Predictions of a model fitted to DFT for real and hypothetical materials (not simulated directly)

ML-DFT (r2SCAN) predicts that Ga2HfNi2PdRhSc (F-43m, No. 216) has a bulk modulus of 165 GPa.
ML-DFT (r2SCAN) predicts that O6Sc8Zr (P4/mmm, No. 123) has a bulk modulus of 138 GPa.